Estimates, from a fitted model

compound | ML-estimated band gap [eV]
Y₀.₆₉Ho₀.₃₁VO₄ is 3.65
Yb₃Zr₅Sb₆O₁₄ is 1.27
Rb₀.₇₅Cs₀.₂₅I is 5.72
NaGaSe₂ is 2.93
Zn₁.₉₄GaCuHg₀.₀₆Te₄ is 1.40
P3̄m1 Sm₂O₂CN₂ is 4.34
ZnMg₃Te₄ is 2.96
Gd₂Mo₂.₇W₀.₃O₁₂ is 3.68